Surrogate-model predictions

Task: estimate the ML-HSE06 hybrid DFT result for a pair made of Ga at the C position and the O interstitial in 4H-carborundum in #186 (remark: shallow levels aren't counted).
Answer: ε(2+/+) − Ev 0.28 eV

Task: estimate the ML-HSE06 hybrid DFT result for a pair made of Sn at the B position and the H interstitial in c-boron nitride.
Answer: binding energy Eb for Fermi level at the valence band maximum (energy released on pairing) -0.34 eV

Task: estimate the ML-HSE06 hybrid DFT result for a cerium divacancy in fluorite cerium(IV) oxide.
Answer: binding energy Eb for neutral defects (energy released on pairing) 1.33 eV

Task: estimate the estimated HSE06 hybrid DFT result for a pair made of Mo at the Hf position and Y at the Hf position in hafnium dioxide in #29 (remark: shallow levels aren't counted).
Answer: ε(5-/7-) − Ev 6.03 eV

Task: estimate the ML-estimated HSE06 hybrid DFT result for interstitial Cl next to interstitial Ni in diamond cubic Si in Fd-3m.
Answer: binding energy Eb for (Cl_i-Ni_i)^{+} from Cl_i^{+} + Ni_i^{0} (energy released on pairing) 0.27 eV

Q: What does ML-estimated HSE06 hybrid DFT give for a pair made of Al at the In position and the H interstitial in zinc blende indium monophosphide in #216 (remark: shallow levels aren't counted)?
A: The ε(+/-) − Ev is 1.3 eV.

Task: estimate the surrogate HSE06 hybrid DFT result for a pair made of Al at the La position and Nb at the La position in hexagonal lanthanum(III) oxide.
Answer: binding energy Eb for (Al_La-Nb_La)^{2-} from Al_La^{-} + Nb_La^{-} (energy released on pairing) 0.31 eV

Task: estimate the estimated HSE06 hybrid DFT result for a pair made of La at the Al position and N at the As position in zinc blende aluminium arsenide.
Answer: binding energy Eb for Fermi level at the conduction band minimum (energy released on pairing) 0.75 eV

Task: estimate the ML-HSE06 hybrid DFT result for Sc on Zr's site next to a vacancy of Zr in HfZrO4 in Pc (an ordered alloy) (remark: shallow levels aren't counted).
Answer: ε(0/-) − Ev 1.14 eV

Q: What does ML-estimated r2SCAN meta-GGA give for the Fe–vacancy pair moving on the Ge sublattice in diamond-cubic germanium in #227 (charge state -2)?
A: The migration barrier is 1.12 eV.

Q: What does ML-HSE06 hybrid DFT give for a pair made of P at the Si position and Zr at the Si position in beta-trisilicon tetranitride?
A: The binding energy Eb for (P_Si-Zr_Si)^{3-} from P_Si^{-} + Zr_Si^{2-} (energy released on pairing) is 0.91 eV.

Q: What does ML-HSE06 hybrid DFT give for a pair made of N at the O position and S at the O position in bixbyite indium sesquioxide in #206?
A: The binding energy Eb for Fermi level at the host's own trapped hole's level (energy released on pairing) is -3.99 eV.

Q: What does surrogate HSE06 hybrid DFT give for a pair made of As at the O position and a vacancy on the O sublattice in sapphire (aluminium oxide)?
A: The binding energy Eb for (As_O-V_O)^{0} from As_O^{-} + V_O^{+} (energy released on pairing) is 1.74 eV.

Task: estimate the surrogate HSE06 hybrid DFT result for Te on Sb's site next to interstitial H in zinc-blende GaSb in F-43m.
Answer: binding energy Eb for (Te_Sb-H_i)^{0} from Te_Sb^{+} + H_i^{-} (energy released on pairing) 0.69 eV

Task: estimate the surrogate HSE06 hybrid DFT result for a pair made of Be at the Ge position and Na at the Ge position in zinc blende SiGe (an ordered alloy) (remark: shallow levels aren't counted).
Answer: ε(-/2-) − Ev 0.5 eV

Q: What does ML-predicted HSE06 hybrid DFT give for a pair made of Be at the Zr position and Sb at the Zr position in zircon-type ZrSiO4?
A: The binding energy Eb for neutral defects (energy released on pairing) is 3.91 eV.